Estimates, from a fitted model

Each compound, then its ML-estimated elastic stiffness constant C11 [GPa]
Cd13 Na1: 80
CeRu4Ge12: 220
Cu0.9977Pt0.0023 (Fm-3m): 170
Cd1 Cu1: 110
Gd2 Pb3 Sc5: 110
Al1 Ir3: 420
Fe0.62Mn0.38: 170
HfO13: 42
Cr2 O11 P2: 120
Cl8 Ni1 Rb6 (Fm-3m): 32
V0.9Cr0.1: 260
C4 Zr1 (P4/mbm): 440
Cd4 Cl15 Cs3 Mg2: 38
B2 Hf5 Si1: 300
Ba1 F6 Ru1 (R-3): 64
O8 Te2 Zr1 (P213): 180
Cl3 Pb1 Rb1: 38
Ge2 Te3: 48
Mn4Al8Cl: 180
B3 O5 Se1 Sm1: 150
Pm1.88Fe0.12O3: 210
Nb0.8Mo0.2: 270
Mg0.2Pb0.8: 51
AlVO4: 250
La3Al5O12: 240
Ru0.52Au0.48: 330
PbMg0.34Nb0.66O3: 150
Cl7 Pd2 Rb3: 23
In3Si: 63
Al2 O12 Sr3 Ti3: 290
La1.91Sr0.09CuO4: 250
Cr1.54Fe0.46CoO4 (Fd-3m): 270